# Output of a DFT surrogate for materials that may not exist (not calculations)

crystal & space group & theory & inverse volume compressibility [GPa] \\
\hline
KMgNiAtO6 & #149 & ML-r2SCAN+U & 48 \\
K8Mg7InOF23 & #99 & ML-r2SCAN+rVV10 & 72 \\
Mn6AlGa & P4/mmm & ML-r2SCAN & 84 \\
Cr2AgAl3 & #123 & ML-r2SCAN & 99 \\
Pt4Si & P4/nmm & ML-r2SCAN & 240 \\
RuPt5Ni4 & #12 & ML-r2SCAN & 242 \\
Pd5ZnSb & P1 & ML-r2SCAN & 148 \\
SnSb6Te10 & R-3m & ML-r2SCAN+rVV10 & 29 \\
Mn2Tc3NiSb6O24 & #10 & ML-r2SCAN+U & 154 \\
CoTiSbO6 & #15 & ML-r2SCAN+U & 176 \\
Mg2NiIrSn4 & #38 & ML-r2SCAN & 87 \\
La4N2Ge2Po & C2/m & ML-r2SCAN+rVV10 & 47 \\